Estimates, from a fitted model

# ML-estimated heat of formation [eV atom⁻¹]; ML-estimated atomic volume [Å^3]; ML-estimated thermal conductivity [W/(cm K)]; ML-estimated shear modulus G [gigapascals]; ML-estimated bulk modulus [GPa]
Fe₃As is -0.13 12.53 0.08 49 121
GeSbS3 (R-3) is -0.34 24.4 0.014 15 23.8
Au₇Se₈ is -0.03 23.1 0.017 14 33.0
Fe₂₃In₆ is 0.05 13.60 0.20 53 122
Na(NH₃)NH₂ is -0.27 9.74 0.032 11 14.0
SbF5 is -2.3 15.06 0.026 14 14.2
Eu₃C₂ (P-3m1) is -0.29 23.8 0.032 22 40.0
Ti₃S₄ is -1.6 17.41 0.029 54 90
FeBrO is -1.3 18.41 0.069 19 32.6
CrPd₃ (I4/mmm) is -0.10 14.49 0.27 64 167
TbNi6H2Pd3F19 is -2.2 11.57 0.019 34 81
IrPt₂ is 0.07 14.65 0.74 110 310
LuK₂NaCl₆ is -2.4 28.0 0.012 11 21.1
cobalt(III) chloride is -0.9 21.5 0.019 14 23.1
SrBi is -0.9 37.5 0.063 18 32.7
Au2.9554Cu1.2666C is 0.34 14.78 0.22 36 132
TlNa₉Se₅ (R-3c) is -1.1 26.1 0.013 14 25.5
YC₆ is -0.08 10.10 0.42 100 142
KGa(SO4)2 is -1.9 13.01 0.028 26 33.2
K₃Se₂Cl₃O₁₃ is -0.8 16.79 0.012 10 19.8
Ca₇H₁₂Br₂ is -0.9 13.91 0.030 31 44.2
K₄La₄ReNO₁₀ is -2.6 16.91 0.015 35 76
Bi9Ir2 is -0.03 29.2 0.036 17 52
AsNO (I-42d) is -0.46 14.75 0.12 28 41.3
terbium trialuminide is -0.46 19.54 0.37 49 75
Al2PBrO5 is -2.9 14.49 0.041 39 62
Ag₂C is 0.72 15.00 0.18 33 102
Pd₀.₉₆Cu₀.₀₄Pb₀.₉₄O₂ is -0.9 14.93 0.033 27 77
TbMn is -0.07 22.2 0.050 28 55
GeNF is -1.2 12.82 0.15 51 65
Cu₂PS₃ is -0.33 18.06 0.021 29 67
Cd2N6 is 0.53 14.73 0.030 16 38.6